1. OsP<sub>2</sub>(010) [Pnnm] with a CdS(110) [F-43m] overlayer: ML-r2SCAN+rVV10 with HSE06 band edges valence-band offset (CdS minus OsP<sub>2</sub>) -0.70 eV
2. Fm-3m NaCl(100) on P4mm PbTiO3(210): ML-r2SCAN+rVV10 with HSE06 band edges valence-band offset (NaCl minus PbTiO<sub>3</sub>) -1.86 eV
3. Pnma YCuS2(100) on Pnma SrH2(100): ML-r2SCAN+rVV10 with HSE06 band edges valence-band offset (YCuS<sub>2</sub> minus SrH<sub>2</sub>) 0.68 eV
4. RbHgF<sub>3</sub>(100) [Pm-3m] with a Na<sub>3</sub>Sb(10-10) [P6<sub>3</sub>/mmc] overlayer: ML-r2SCAN+rVV10 with HSE06 band edges valence-band offset (Na<sub>3</sub>Sb minus RbHgF<sub>3</sub>) 1.91 eV
5. TiO<sub>2</sub>(110) [P4<sub>2</sub>/mnm] with a LiC(011) [Immm] overlayer: ML-r2SCAN+rVV10 with HSE06 band edges valence-band offset (LiC minus TiO<sub>2</sub>) 0.72 eV
6. MoSe<sub>2</sub>(0001) [P6<sub>3</sub>/mmc] with a BaMg<sub>2</sub>Sb<sub>2</sub>(0001) [P-3m1] overlayer: ML-r2SCAN+rVV10 with HSE06 band edges valence-band offset (BaMg<sub>2</sub>Sb<sub>2</sub> minus MoSe<sub>2</sub>) 1.06 eV
7. MoO<sub>3</sub>(100) [Pnma] with a CdTe(111)B [F-43m] overlayer: ML-r2SCAN+rVV10 with HSE06 band edges valence-band offset (CdTe minus MoO<sub>3</sub>) 2.93 eV
8. Cs<sub>2</sub>S(001) [Pnma] with a LiF(100) [Fm-3m] overlayer: ML-r2SCAN+rVV10 with HSE06 band edges valence-band offset (LiF minus Cs<sub>2</sub>S) -5.39 eV